Output of a DFT surrogate for known or invented materials (not calculations)

Li in Pt at 750 K
functional: ML-r2SCAN
Gibbs free energy of grain boundary segregation: 0.0 eV

CaLiScS$_3$ (P2$_1$/m)
functional: ML-r2SCAN
effective hole mass: 0.9 mₑ

Ba$_3$TaV$_3$O$_{13}$ (P-1), neutral vacant O site, in the oxygen-rich limit
functional: ML-r2SCAN
ΔE$_f$: 4.8 eV

single-layer SnSe$_2$ in contact with AuIn$_2$ (111)
functional: ML-r²SCAN+rVV10 with HSE06 band edges
remark: this method failed a lab check
n-type Schottky barrier: 0.0 eV

Mg$_3$Sr$_2$ (P4/mbm)
functional: ML-r2SCAN
estimated E$_{gap}$: 0.0 eV

SrMg$_4$O$_5$ (Immm)
functional: ML-DD-RSH-CAM with spin-orbit coupling
estimated E$_{gap}$: 6.7 eV

Ba$_4$CuGa$_4$ (P4$_2$/nmc)
functional: ML-PBEsol
formation enthalpy: -0.3 eV atom⁻¹

Sb$_2$OS$_2$ (P-1), O-site F
functional: ML-DD-RSH-CAM
remark: further charges may be stable
(+/0) defect level above the top of the valence band: 2.2 eV

amorphous Si74Co13Al13 oxynitride with 49% N
functional: ML-r2SCAN
remark: a learned potential made the glass
DC dielectric constant: 8

film of Ca (111) on orthorhombic perovskite-structured LaScO$_3$ (010)
functional: ML-r²SCAN+rVV10 with HSE06 band edges
n-type Schottky barrier: 1.6 eV

tetragonal Cu$_2$ZnGeSe$_4$ (001) with a fcc Rh (100) overlayer
functional: ML-r²SCAN+rVV10 with HSE06 band edges
remark: this method failed a lab check
n-type Schottky barrier: 0.3 eV

SrPd$_5$Ge (P4/mmm)
functional: ML-r2SCAN
room-temperature resistivity: 10 micro-ohm cm

Ba0.5Sr0.5ZrO3/PbZr0.5Sn0.5O3 on PbZr0.5Sn0.5O3(001)
functional: an ML model of a dielectric-dependent hybrid+SOC
remark: this method failed a lab check
conduction band offset ΔE$_c$ (positive if lower in Ba$_{0.5}$Sr$_{0.5}$ZrO$_3$): -0.9 eV

amorphous La83B17 oxynitride with 82% N
functional: ML-r²SCAN+rVV10
remark: a learned potential made the glass
formation energy per atom: -1.9 eV atom⁻¹

AuOF (R-3), N on O's site
functional: ML-r²SCAN with HSE06 band edges
remark: further charges may be stable
(+/0) defect level above the top of the valence band: 0.3 eV

Na3Zr2Tl3O7 (C2/m)
functional: ML-r2SCAN
remark: without LO-TO splitting
highest Γ-point phonon frequency: 626 cm-1

Ti$_2$LiHg (P4/mmm)
functional: ML-r²SCAN+rVV10
bulk modulus: 88 GPa

KAu$_{11}$Ga$_{20}$ (P4mm), neutral vacant K site, in the potassium-rich limit
functional: ML-r2SCAN
ΔE$_f$: 1.9 eV

Be$_2$SiSe$_4$ (Pnma)
functional: ML-r²SCAN+rVV10
formation enthalpy: -0.7 eV atom⁻¹

Fe$_2$ScSbS$_5$ (P2$_1$/c)
functional: ML-r²SCAN+rVV10
remark: without LO-TO splitting
highest Γ-point phonon frequency: 376 cm-1

DyHoTeP$_4$ (Fd-3m)
functional: ML-r2SCAN
bulk modulus: 72 GPa

BaV4O11 (Pmn21)
functional: ML-r2SCAN
electron band mass: 4 mₑ

MnCr$_4$O$_8$ (R-3m)
functional: ML-r2SCAN
plasma frequency ω$_p$: 1.1 eV

crystalline Ir3Pt on amorphous Al2O3
functional: ML-r2SCAN
remark: a learned potential made the glass
unrelaxed work of adhesion: 1.2 J/m^2